Surrogate-model predictions

monoclinic zirconium oxide (space group P2_1/c), Mn–Sr defect pair (Mn(Zr)–Sr(Zr)) by ML-HSE (remark: shallow levels aren't counted) → (2+/+) thermodynamic transition level above the valence band edge 0.44 eV
m-hafnium dioxide, C–Li defect pair (C(i)–Li(i)) by ML-HSE (remark: shallow levels aren't counted) → (-/2-) thermodynamic transition level above the valence band edge 4.94 eV
3C-carborundum (space group F-43m), Cd–S defect pair (Cd(Si)–S(Si)) by surrogate HSE (remark: shallow levels aren't counted) → (+/0) thermodynamic transition level above the valence band edge 0.47 eV
h-boron nitride, Y–C defect pair (Y(B)–C(i)) by ML-estimated HSE (remark: shallow levels aren't counted) → (+/0) thermodynamic transition level above the valence band edge 2.07 eV
zinc-blende Si0.5Ge0.5 (space group F-43m), Fe–Li defect pair (Fe(i)–Li(i)), an ordered alloy by surrogate HSE (remark: shallow levels aren't counted) → (2+/+) thermodynamic transition level above the valence band edge 0.18 eV
wurtzite zinc monoxide, pair made of a boron substitutional on zinc and an oxygen self-interstitial by surrogate HSE (remark: shallow levels aren't counted) → (2+/+) thermodynamic transition level above the valence band edge 0.11 eV
2H-molybdenum(IV) sulfide, C–Sc defect pair (C(S)–Sc(Mo)) by estimated HSE (remark: shallow levels aren't counted) → (-/2-) thermodynamic transition level above the valence band edge 0.76 eV
β-Ga2O3 (space group C2/m), Be on Ga's site next to Na on Ga's site by ML-estimated HSE (remark: shallow levels aren't counted) → (+/0) thermodynamic transition level above the valence band edge 0.77 eV
anatase titania, C–C defect pair (C(O)–C(i)) by estimated HSE (remark: shallow levels aren't counted) → (2+/0) thermodynamic transition level above the valence band edge 3.36 eV
gallium(III) antimonide-I, Co–H defect pair (Co(i)–H(i)) by ML-predicted HSE (remark: shallow levels aren't counted) → (2+/0) thermodynamic transition level above the valence band edge 0.11 eV
C (space group Fd-3m), Be on C's site next to Sb on C's site by estimated HSE (remark: shallow levels aren't counted) → (0/-) thermodynamic transition level above the valence band edge 2.79 eV
quartz (silicon dioxide) (space group P3_221), Hf–Si defect pair (Hf(Si)–Si(O)) by ML-HSE (remark: shallow levels aren't counted) → (3+/2+) thermodynamic transition level above the valence band edge 1.15 eV
wurtzite aluminium nitride, Cl–Mn defect pair (Cl(N)–Mn(Al)) by ML-HSE (remark: shallow levels aren't counted) → (3+/2+) thermodynamic transition level above the valence band edge 0.03 eV
zinc-blende gallium(III) arsenide, P–vacancy defect pair (P(As)–v(Ga)) by surrogate HSE (remark: shallow levels aren't counted) → (-/2-) thermodynamic transition level above the valence band edge 0.55 eV
sphalerite zinc(II) selenide, S–vacancy defect pair (S(Se)–v(Zn)) by estimated HSE (remark: shallow levels aren't counted) → (0/-) thermodynamic transition level above the valence band edge 0.7 eV
hexagonal lanthanum(III) oxide, Ga–P defect pair (Ga(La)–P(O)) by ML-estimated HSE (remark: shallow levels aren't counted) → (-/3-) thermodynamic transition level above the valence band edge 4.63 eV